Neural-network predictions

ML-r²SCAN+rVV10 run on AcBiRb2Se4 (space group P2/m, No. 10), 300 K finished: phonon thermal conductivity of the isotopically pure crystal = 1.3 W/(m·K)
ML-r²SCAN+rVV10 run on CaSe6Sr5 (space group C2/m, No. 12), 300 K finished: phonon thermal conductivity of the isotopically pure crystal = 9 W/(m·K)
ML-DFT (r2SCAN) run on Bi2BrO4Tb (space group P213, No. 198), 300 K finished: phonon thermal conductivity of the isotopically pure crystal = 2.6 W/(m·K)
ML-DFT (r2SCAN) run on Fe2O7Zn4 (space group P21/m, No. 11), 300 K finished: phonon thermal conductivity of the isotopically pure crystal = 10 W/(m·K)